README: all listed values are machine-learned estimates of what the stated method would give and should not be cited as calculations or measurements. Some random noise has been added.

Next is the Sr-B pair (Sr_{Si}–B_{Ge}) in zinc blende Si0.5Ge0.5 (ordered alloy phase), where ML-estimated HSE06 puts the pair binding energy for neutral pair from neutral constituents (> 0 is attractive) at about 0.9 eV.
[ML-estimated r2SCAN] The relaxed adhesion energy (work per area to split the interface, minimized over which surface keeps the impurity) for RuAl(110)/ReB₂(10-10) with C at a coverage of 0.39 ML between film and substrate (remark: not checked against measurements) is 3.1 J m⁻².
Note that the ML-estimated r²SCAN+rVV10 work of separation (relaxed separated slabs minus the joined interface, per unit area, with the impurity on its preferred side) for the Sb(0001)/Ta₂Si(101) stack with 13.3 B atoms per square nanometre between the layers (remark: this method has passed no lab check, and failed one on pairs that react) is 0.8 J m⁻².
In ML-estimated r2SCAN, the segregation energy (negative when the best interface site is more stable than a site inside the semiconductor) associated with the C-on-Si substitution at the plane of contact between CaGe₂ and Si(111) (remark: an idealized interface) is about -0.07 eV.
When Ru(0001) on rutile-type TiO₂(110) with 2.6e14 O atoms per square centimetre where the two meet (remark: this method failed a lab check: a work of adhesion's change between two substrates) is treated with ML-estimated r²SCAN+rVV10, the interfacial work of separation is 1.6 J m⁻².
For the separation energy per unit area (after relaxation, impurity kept on the side that minimizes the energy) of the Sb(0001)/B-terminated ScB₂(11-21) junction incorporating S at a coverage of 1.17 ML (remark: this method has passed no lab check, and failed one on pairs that react), ML-estimated r²SCAN+rVV10 yields about 0.32 J m⁻².
The ML-estimated HSE06 prediction for the association energy (energy released on pairing, with all species neutral) of a single W adatom and vanadium at a site normally held by W in adjacent positions in the 1L-WS₂ lattice is 1.90 eV.
The bulk-to-interface segregation energy that ML-estimated r2SCAN assigns to Be on a host lattice site at the interface that Si(001) forms with Nb₄N₅ (relaxed from COD 1539323) (remark: an idealized interface) is -1.79 eV.
